# Approximate values from a learned model for known or invented materials

Calculations on monoclinic Pd₄SbSeS₂ (space group P2/m) with ML-r²SCAN+rVV10 yield a R at λ = 650 nm of 57.8 %. Calculations on Fe16MnAl47 (space group P1) with ML-r2SCAN yield a maximum on-site magnetic moment of 2.70 μ_B. Calculations on orthorhombic Y₅AsSe₄ (space group Immm) with ML-r2SCAN yield a plasmonic figure of merit −ε′/ε″ at 633 nm of 1.36. With ML-r²SCAN shifted to the HSE06 gap, we obtain for BaCuV2S7 (space group P-1) a photon energy at which the direct absorption coefficient reaches 1 μm⁻¹ of 1.18 eV. With ML-r2SCAN, we obtain for tetragonal Rh₇SnCu₈Ta₂₄ (space group I4₁md) a maximum on-site magnetic moment of 0.223 μ_B. Calculations on hexagonal Sn₆Mn₆Ho (space group P6/mmm) with ML-r2SCAN yield a DOS(EF) (with SOC) of 0.542 per eV per atom. With ML-r2SCAN, we obtain for Ca3SiO5 (space group R3m) a hydrostatic charge coefficient dh (absolute value) of 1.62 pC/N. Calculations on orthorhombic IrOCl₂ (space group Immm) with ML-r²SCAN+rVV10 yield a splitting between the top valence band and the next same-spin band of 0.026 eV.